Estimated by a model fitted to DFT

1. monoclinic HfO₂, (Lu_Hf + Naᵢ) complex: estimated DFT-HSE06 binding energy (Lu_Hf[-] + Naᵢ[-] ⇌ (Lu_Hf-Naᵢ)[2-], energy cost of separating the pair) 0.03 eV
2. α-quartz SiO₂ (#154), (P_O + Zr_Si) complex: surrogate DFT-HSE06 binding energy (P_O[3+] + Zr_Si[0] ⇌ (P_O-Zr_Si)[3+], energy cost of separating the pair) 2.52 eV
3. β-Ga2O3 (C2/m), Mo on Ga's site next to N on O's site: estimated DFT-HSE06 binding energy (Mo_Ga[+] + N_O[0] ⇌ (Mo_Ga-N_O)[+], energy cost of separating the pair) 0.98 eV
4. GaN, (Ca_Ga + Niᵢ) complex: ML-DFT-HSE06 binding energy (Ca_Ga[-] + Niᵢ[+] ⇌ (Ca_Ga-Niᵢ)[0], energy cost of separating the pair) 0.9 eV